Estimates, from a fitted model

Columns: ML-estimated bulk modulus B [GPa]; ML-estimated formation enthalpy [eV/atom]; ML-estimated coefficient of thermal conductivity [W/(m K)]
RbOsO3 [Pnma]: 95, -1.45, 4.8
NaCaO2: 77, -2.30, 7.0
Sr2FeRe0.98Te0.02O6: 173, -2.42, 2.7
Se8O: 14.5, -0.08, 1.0
ScCsSe2: 41.7, -1.84, 1.4
Cu3N0.245F0.735O0.05: 110, -0.36, 3.8
Ba2NiO2Cu2Mn2: 69, -1.09, 1.8
HoTbS3: 82, -2.33, 1.4